Rough figures, taken from calculations and perturbed at random

Calculations on interstitial Ru carrying total charge +2 in quartz-type GeO2 (unpaired electrons: 2) with approximate r2SCAN (remark: If the spin changes on the way, to 4 unpaired electrons, the barrier in r2SCAN could be as low as 0.44 eV; If the spin changes on the way, to 4 unpaired electrons, the barrier in HSE06 could be as low as 0.42 eV) yield an activation energy for migration (along [0 0 1]) of 0.69 eV.

Calculations on F on O moving with a neighbouring V_O carrying total charge +3 in θ-Al2O3 with approximate HSE06 (remark: The guest and the vacancy have formal charges of one sign, so they may repel, and be kept together only by the definition) yield a migration barrier (along [0 1 0]) of 1.5 eV.